amorphous Ge₀.₆₆Al₀.₁₈La₀.₁₂B₀.₀₄O₁.₈₃ was studied in ML-r2SCAN with HSE06's shift (remark: a learned potential made the glass; this method failed a lab check), where its estimated optical gap E_opt from Tauc extrapolation equals 4.92 eV.
amorphous As37Te34Se29 was studied in ML-r2SCAN with HSE06's shift (remark: a learned potential made the glass; this method failed a lab check), where its estimated optical gap E_opt from Tauc extrapolation equals 0.95 eV.